Surrogate-model predictions

When a film of body-centered cubic Nb(110) on orthorhombic Ba<sub>2</sub>ZnSb<sub>2</sub>(010) is calculated with surrogate r2SCAN+rVV10 (remark: this method failed a lab check: work of separation), the interfacial work of separation is 1.29 J m⁻².